Machine-learning estimates, not calculations

Within ML-predicted r2SCAN, Sr(i)^+2 in orthorhombic Si2N2O is found to have a migration energy of 1.08 eV.
A complex of chlorine in place of one nitrogen atom and phosphorus replacing a nitrogen atom in BN (F-43m) was studied in surrogate HSE06, where its E_B (neutral) equals 0.31 eV.
Within estimated HSE06, S occupying one O site next to Sr on the In sublattice in bixbyite In2O3 is found to have a binding energy for all-neutral constituents of 1.14 eV.
A Fe atom at an interstitial site beside C replacing a Si atom in α-quartz SiO2 was studied in ML-predicted HSE06, where its fixed-charge binding energy (q = +2) equals 1.52 eV.